Crystal, Symmetry, Functional, Result
La2Te2PS2, C2/m, ML-r²SCAN+rVV10, estimated band gap E_g 0.52 eV
(100) Pd2RhLa2 surface, Amm2, ML-r2SCAN, surface energy σ 1.04 J/m²